Predictions of a model fitted to DFT for possibly hypothetical materials

Calculations on Nd3Y2Bi10S20I5 in P4/mmm, No. 123 with ML-r2SCAN shifted to the HSE06 gap yield a Δn (long-wavelength limit) of 0.113. Calculations on WP2O7 in P21, No. 4 with ML-r2SCAN+U shifted to the HSE06 gap yield a Δn (long-wavelength limit) of 0.065. With ML-r2SCAN+rVV10 shifted to the HSE06 gap, we obtain for Cs8AlAg7Sb2P4 in P-1, No. 2 a Δn (long-wavelength limit) of 0.271. With ML-r2SCAN shifted to the HSE06 gap, we obtain for Y2MgH8 in Immm, No. 71 a Δn (long-wavelength limit) of 0.165. Calculations on C14H14ClNO5 in P21, No. 4 with ML-r2SCAN+rVV10 shifted to the HSE06 gap yield a Δn (long-wavelength limit) of 0.205. Calculations on CdBeSe2 in Pmc21, No. 26 with ML-r2SCAN shifted to the HSE06 gap yield a Δn (long-wavelength limit) of 0.067. Calculations on BeMoN2 in P42/mmc, No. 131 with ML-r2SCAN shifted to the HSE06 gap yield a Δn (long-wavelength limit) of 0.53. With ML-r2SCAN shifted to the HSE06 gap + SOC, we obtain for C30H22N2S6 in P-1, No. 2 a Δn (long-wavelength limit) of 0.73.